Estimates for ideal, clean interfaces

Pt(111)–Sr-ended SrHfO3(010) (orthorhombic perovskite type) interface
functional: ML-r2SCAN+rVV10
remark: this method failed a lab check: a work of adhesion's change between two substrates
interfacial cleavage energy: 1.18 J/m^2

Cu15Si4(110) on Hf3Ge2(111)
functional: ML-r2SCAN+rVV10
work of separation (WoS): 3.68 J/m^2

Ru(10-11) on AlN(10-10)
functional: ML-r2SCAN+rVV10
remark: this method failed a lab check: work of separation
work of separation (WoS): 2.83 J/m^2

SnSe2(0001) on AgGaSe2(110)
functional: ML-r2SCAN+rVV10
work of separation (WoS): 0.21 J/m^2

P-6m2 MoC(10-10) on C2/m TaAs2(10-1)
functional: ML-r2SCAN+rVV10
work of separation (WoS): 1.97 J/m^2

Ag3Sn(021) on Ti3Al(10-10)
functional: ML-r2SCAN+rVV10
work of separation (WoS): 3.14 J/m^2

P4/mcc TaTe4(100) on Pm-3m SrHg(110)
functional: ML-r2SCAN+rVV10
work of separation (WoS): 1.23 J/m^2

Fm-3m Cu(111) on Fm-3m ScSe(100)
functional: ML-r2SCAN+rVV10
work of separation (WoS): 1.53 J/m^2

MoC(11-20) on Ni3Si(110)
functional: ML-r2SCAN+rVV10
work of separation (WoS): 4.56 J/m^2

ZrS(001) on Sr4As2O(001)
functional: ML-r2SCAN+rVV10
remark: this method failed a lab check: work of separation
work of separation (WoS): 0.47 J/m^2

Ag2GeS3(010) on GaSe(0001) [P63/mmc]
functional: ML-r2SCAN+rVV10
work of separation (WoS): 0.29 J/m^2

CoSi(110) on Na3P(0001)
functional: ML-r2SCAN+rVV10
remark: this method failed a lab check: work of separation
work of separation (WoS): 1.13 J/m^2

hexagonal CdSe(0001)B on WSe2(0001)
functional: ML-r2SCAN+rVV10
work of separation (WoS): 0.33 J/m^2

Hf3Ge2(100) on Lu2Si2O7(110)
functional: ML-r2SCAN+rVV10
remark: this method failed a lab check: work of separation
work of separation (WoS): 1.62 J/m^2

ThN(111) on SiC(110) [F-43m]
functional: ML-r2SCAN+rVV10
remark: this method failed a lab check: work of separation
work of separation (WoS): 3.65 J/m^2

Pm-3m LaMg(100) on Pnma BiCuS2(001)
functional: ML-r2SCAN+rVV10
remark: this method failed a lab check: work of separation
work of separation (WoS): 3.36 J/m^2